# Properties predicted by machine learning (not calculations)

[ML-r2SCAN, quasi-harmonic to first order] Cu2GaBO4 (space group I-4, #82): r²SCAN orientation-averaged coefficient of linear thermal expansion at 300 K = 9 10⁻⁶/K
[ML-DFT (r2SCAN)] La8IrAu2C (space group P-1, #2): orientation-averaged linear expansion coefficient α(300 K) = 10 10⁻⁶/K
[ML-r2SCAN, quasi-harmonic to first order] Mn9Al3Os8 (space group Ibca, #73): r²SCAN orientation-averaged coefficient of linear thermal expansion at 300 K = 8 10⁻⁶/K
[ML-r2SCAN, quasi-harmonic to first order] Ra7Ta4Tc6O31 (space group P-3m1, #164): r²SCAN orientation-averaged coefficient of linear thermal expansion at 300 K = 7 10⁻⁶/K
[ML-DFT (r2SCAN)] Ca3AlCu7Ni3 (space group P-1): orientation-averaged linear expansion coefficient α(300 K) = 14 10⁻⁶/K
[ML-DFT (r2SCAN)] Pr5GeSi2 (space group I4/mcm, #140): orientation-averaged linear expansion coefficient α(300 K) = 12 10⁻⁶/K
[ML-DFT (r2SCAN)] In3Bi9Te8 (space group C2/m, #12): orientation-averaged linear expansion coefficient α(300 K) = 18 10⁻⁶/K
[ML-r2SCAN, quasi-harmonic to first order] Sm3Mg3Mn2Pd3Pt6 (space group R3m, #160): r²SCAN orientation-averaged coefficient of linear thermal expansion at 300 K = 12 10⁻⁶/K
[ML-r2SCAN, quasi-harmonic to first order] Li5Nd4Si4O16F (space group I-4, #82): r²SCAN orientation-averaged coefficient of linear thermal expansion at 300 K = 10 10⁻⁶/K
[ML-r2SCAN+rVV10] barium selenite (BaSeO3) (space group R3c, #161): orientation-averaged linear expansion coefficient α(300 K) = 17 10⁻⁶/K
[ML-DFT (r2SCAN)] Zr2Ga4C5 (space group R-3m, #166): orientation-averaged linear expansion coefficient α(300 K) = 7 10⁻⁶/K
[ML-r2SCAN+rVV10, quasi-harmonic to first order] AlCdSi5Bi2As5 (space group I-42d): r²SCAN orientation-averaged coefficient of linear thermal expansion at 300 K = 5 10⁻⁶/K
[ML-r2SCAN, quasi-harmonic to first order] Sc3VFe5 (space group C2/c, #15): r²SCAN orientation-averaged coefficient of linear thermal expansion at 300 K = 10 10⁻⁶/K
[ML-r2SCAN, quasi-harmonic to first order] niobium trialuminide (NbAl3) (space group I4/mmm, #139): r²SCAN orientation-averaged coefficient of linear thermal expansion at 300 K = 8 10⁻⁶/K
[ML-r2SCAN, quasi-harmonic to first order] Mg8WO4(SeO4)7 (space group Cmm2, #35): r²SCAN orientation-averaged coefficient of linear thermal expansion at 300 K = 13 10⁻⁶/K
[ML-DFT (r2SCAN)] BaSi2S5 (space group Cmce, #64): orientation-averaged linear expansion coefficient α(300 K) = 16 10⁻⁶/K
[ML-r2SCAN, quasi-harmonic to first order] SrCa7Y12ScPt7 (space group P321, #150): r²SCAN orientation-averaged coefficient of linear thermal expansion at 300 K = 12 10⁻⁶/K
[ML-DFT (r2SCAN)] Ni2FeO3 (space group C2/c, #15): orientation-averaged linear expansion coefficient α(300 K) = 10 10⁻⁶/K
[ML-DFT (r2SCAN)] AgCu2PS4 (space group Pmn21, #31): orientation-averaged linear expansion coefficient α(300 K) = 13 10⁻⁶/K
[ML-DFT (r2SCAN)] Ti4Pd7Ge6 (space group Im-3m): orientation-averaged linear expansion coefficient α(300 K) = 13 10⁻⁶/K
[ML-r2SCAN, quasi-harmonic to first order] HfP2O6 (space group Pa-3): r²SCAN orientation-averaged coefficient of linear thermal expansion at 300 K = 1 10⁻⁶/K
[ML-r2SCAN+rVV10, quasi-harmonic to first order] Ba6ZnCd2Sb3As3 (space group Pca21, #29): r²SCAN orientation-averaged coefficient of linear thermal expansion at 300 K = 14 10⁻⁶/K
[ML-DFT (r2SCAN)] ordered Mg0.25Cd0.75Te0.75Se0.25 (space group P312, #149): orientation-averaged linear expansion coefficient α(300 K) = 5 10⁻⁶/K
[ML-r2SCAN, quasi-harmonic to first order] AlAg4Pd2Au6 (space group Cmmm): r²SCAN orientation-averaged coefficient of linear thermal expansion at 300 K = 17 10⁻⁶/K